Estimated by a model fitted to DFT

| crystal | symmetry | case | method | remark | result |
|---|---|---|---|---|---|
| Cu₂O | Pn-3m | sodium-carbon pair (Na_Cu–C_O) | ML-HSE06 | - | binding energy (positive if they attract) (C_O(-1) + Na_Cu(0) → C_O–Na_Cu(-1)) -0.2 eV |
| zircon (ZrSiO₄) | - | lithium-tantalum pair (Liᵢ–Ta_Zr) | estimated HSE06 | shallow levels aren't counted | transition level above valence band (0/-2) 5.87 eV |
| ZnSe | - | copper-lithium pair (Cuᵢ–Li_Zn) | estimated HSE06 | - | binding energy (positive if they attract) (between neutral defects) 3.12 eV |
| β-Ga2O3 | C2/m | B on Ga's site next to interstitial C | ML-HSE06 | shallow levels aren't counted | transition level above valence band (+2/+1) 2.61 eV |
| 4H-SiC | - | sodium-manganese pair (Naᵢ–Mnᵢ) | estimated HSE06 | shallow levels aren't counted | transition level above valence band (+1/0) 2.66 eV |
| Ge | - | oxygen-silver pair (Oᵢ–Ag_Ge) | ML-predicted HSE06 | shallow levels aren't counted | transition level above valence band (0/-1) 0.2 eV |
| ZnS | F-43m | F migration by the vacancy mechanism, zinc-blende, on S's site, paired with a vacancy of S, charge +3 | estimated r2SCAN | - | migration barrier 1.63 eV |
| ordered Hf₀.₅Zr₀.₅O₂ | Pc | scandium-germanium pair (Sc_Hf–Ge_Hf), alloy with ordered site occupancy | ML-estimated HSE06 | shallow levels aren't counted | transition level above valence band (+1/0) 0.61 eV |